compound  symmetry  method  result
Ag2Au3F6 (silver gold fluoride)  #167  ML-r2SCAN  N(EF) 0.460 per eV per atom
Bi6IrO12  P-1  ML-r²SCAN + spin-orbit coupling  valence-band spin-splitting constant 0.0000 eV Å
Nb4AlGeC2  P-6m2  ML-r2SCAN  resistivity–mean free path product (ρλ) 15.3 ×10⁻¹⁶ Ω m²
Zn-Co-Ir compound Zn2Co5Ir13  #60  ML-r2SCAN  spontaneous magnetization 0.036 T
Hf-Rh-Ru-Ga compound HfRhRuGa  #216  ML-r2SCAN  ε2 at 1 eV excluding the intraband (Drude) term 26.5
W2CrTeO12  #1  ML-r2SCAN  hole-polaron binding energy Eb 319 meV
AlAgPd2Mg2Y3  #38  ML-r2SCAN  maximum plasma frequency 4.86 eV
RaCoO3 (radium cobalt oxide)  #194  ML-r²SCAN+U  net magnetic moment μ 0.052 Bohr magnetons per atom
Hf4SnC2H  #187  ML-r2SCAN  CIELAB lightness L* 75.3
EuAuAs  P63/mmc  ML-r2SCAN  θ_Debye 220 K
Ag2VCaTe4 (silver vanadium calcium telluride)  #82  ML-r²SCAN+rVV10  largest magnetic moment from the spin density integrated over an atomic sphere 1.72 μ_B
Nd5As2O10Br  #12  ML-r2SCAN  highest polar longitudinal optical phonon frequency 781 1/cm